Within ML-r2SCAN+rVV10, the YF3 (001) (β-YF3 type)/Cu (111) interface (remark: this method failed a lab check) is found to have a work of separation of 0.6 J/m².